# Approximate values from a learned model (not simulated directly)

Crystal, Space group, Theory, DOS(E_F) [per eV per atom]
Y4Mg2Sb3Pd2, "Fmmm, no. 69", ML-DFT-r2SCAN, 0.409
Cd2Nb2In, Immm, ML-DFT-r2SCAN, 0.500
Ga3In8Ba3, "Immm, no. 71", ML-DFT-r2SCAN, 0.392
Ti5Sc14Ba7Si14S15, "P4/mmm, no. 123", ML-r²SCAN+rVV10, 0.254
Ba2NiMg, P21/m, ML-DFT-r2SCAN, 0.75
GaMoIr2, "P4/mmm, no. 123", ML-DFT-r2SCAN, 0.330
Co6Nb2Ti5, "R-3m, no. 166", ML-DFT-r2SCAN, 0.77
Ir7YCa2As3, "I-4m2, no. 119", ML-DFT-r2SCAN, 0.544
AlSnSc, "P63/mmc, no. 194", ML-DFT-r2SCAN, 0.348
Sn3Al, "P42/mnm, no. 136", ML-DFT-r2SCAN, 0.415
Ir3MnSr2Ge4, "P-4m2, no. 115", ML-DFT-r2SCAN, 0.557
KMnSiNi6Pt2, "I4/mmm, no. 139", ML-DFT-r2SCAN, 0.655
Ni2AuV, Pmmn, ML-DFT-r2SCAN, 0.686
Sr2Ba4Ge3Bi, "P-4m2, no. 115", ML-DFT-r2SCAN, 0.224
VBe2As4, C2/m, ML-DFT-r2SCAN, 0.238
La8Ge3Bi3, C2, ML-r²SCAN+rVV10, 0.83
NiCuSn, P-6m2, ML-DFT-r2SCAN, 0.384
In3Bi2AgY2Sr, "Amm2, no. 38", ML-DFT-r2SCAN, 0.389
Co2Ga3Ca12SN6, "Im-3m, no. 229", ML-DFT-r2SCAN, 0.177
Zn4Au2Rh, "I4/mmm, no. 139", ML-DFT-r2SCAN, 0.329
Ir4Ba3Ge16, "I4/mmm, no. 139", ML-DFT-r2SCAN, 0.489
VZrAu2, "P4/mmm, no. 123", ML-DFT-r2SCAN, 0.679
Pt3Rh2Y, "P6/mmm, no. 191", ML-DFT-r2SCAN, 0.84
Zr4Pd3, R-3m, ML-DFT-r2SCAN, 0.83